Task: estimate the ML-r2SCAN with HSE06's shift result for amorphous Ti–La–Al–O–N (23.1 at.% Ti, 8.8 at.% La, 4.8 at.% Al, 57 at.% O and 6.3 at.% N) (remark: a learned potential made the glass; this method failed a lab check).
Answer: predicted optical band gap Eg from the Tauc plot 3.81 eV

Task: estimate the ML-r2SCAN+rVV10 result for Pm-3m ZrRu(111) on I4122 CdAs2(100) (remark: this method failed a lab check).
Answer: work of separation (WoS) 3.08 J/m²

Q: What does an ML model of a learned potential give for amorphous Si–Ti–Sc–O (20.7 at.% Si, 9.8 at.% Ti, 3.4 at.% Sc and 66.1 at.% O)?
A: The ρ is 2.69 g/cm^3.

Q: What does ML-r2SCAN+rVV10 give for SnTeO4 (space group P2/m)?
A: The formation energy is -1.38 eV per atom.

Task: estimate the ML-r2SCAN+rVV10 with HSE06 band edges result for a GaS(0001) (P6_3/mmc)/Nb2O5(100) (C2/c) heterostructure.
Answer: valence band step from Nb2O5 to GaS 2.60 eV

Q: What does ML-DFT-r2SCAN give for a crystalline Zr3HfC4 gate on a-SiO2 (remark: a learned potential made the glass)?
A: The unrelaxed W_sep is 1.08 J/m².

Task: estimate the ML-r2SCAN with HSE06's shift result for amorphous Ta–Hf–Al–O (16.2 at.% Ta, 8.6 at.% Hf, 7 at.% Al and 68.2 at.% O) (remark: a learned potential made the glass; this method failed a lab check).
Answer: predicted optical band gap Eg from the Tauc plot 4.86 eV

Q: What does ML-r2SCAN+rVV10 with HSE06 band edges give for Ni in an interstitial position in MoTe2 (space group P-6m2) (in the growth that favours it most) (remark: further charges may be stable)?
A: The E_form (EF at midgap) is 1.21 eV.

Task: estimate the ML-DFT-r2SCAN result for the (001) facet of SiSe3 (space group P-42_1m).
Answer: VBM depth below vacuum 5.71 eV

Task: estimate the ML-r2SCAN+rVV10 result for C12H16Cl4LiP2 (space group C2/c).
Answer: formation energy -0.28 eV per atom

Task: estimate the ML-r2SCAN+rVV10 with HSE06 band edges result for monolayer MoSi2N4 on VN(100) (remark: this method failed a lab check).
Answer: φBn 0.17 eV

Q: What does ML-DFT-HSE06 give for FeCrBr4F8 (space group P2/m)?
A: The predicted band-gap energy is 0.07 eV.

Q: What does ML-DFT-r2SCAN give for the (112) facet of HgBaSe2 (space group P-4m2)?
A: The VBM depth below vacuum is 4.94 eV.

Q: What does an ML model of the study of adsorption in HSE06+D4 (starting from r2SCAN's structures) give for the (1110) facet of AuPd (space group Imma)?
A: The energy of adsorption of OH from the D4-corrected HSE06 hybrid functional is 0.82 eV.

Task: estimate the ML-DFT-r2SCAN result for a-SiO2/a-HfO2 (oxide layer: 50% Li + 50% Tm) (remark: a learned potential made the glass; this method failed a lab check; the HfO2 is largely crystalline).
Answer: ΔVt -0.640 V

Q: What does ML-DFT-r2SCAN give for a crystalline SrNi gate on a-Al2O3, with 4.5 interfacial O atoms per nm² (remark: a learned potential made the glass; this method failed a lab check)?
A: The effective work function is 3.19 eV.